Surrogate-model predictions

With ML-estimated r²SCAN+rVV10, we obtain for Nb3Te(110) [Pm-3n] on top of Ti2AlC(0001) [P63/mmc] a separation work of 3.9 J m-2.
Calculations on R-3m Sb(0001) on P4/nmm Ba2OTe(001) with ML-estimated r²SCAN+rVV10 (remark: this method failed a lab check: work of separation) yield a separation work of 0.3 J m-2.
Calculations on Zr3Si(100) [P42/n] on top of Ag2ZnSnS4(001) [I-42m] with ML-estimated r²SCAN+rVV10 (remark: this method failed a lab check: work of separation) yield a separation work of 2.9 J m-2.
With ML-estimated r²SCAN+rVV10, we obtain for Ni3Sn4(001) [C2/m] on top of LaCuOSe(102) [P4/nmm] (remark: this method failed a lab check: work of separation) a separation work of 1.2 J m-2.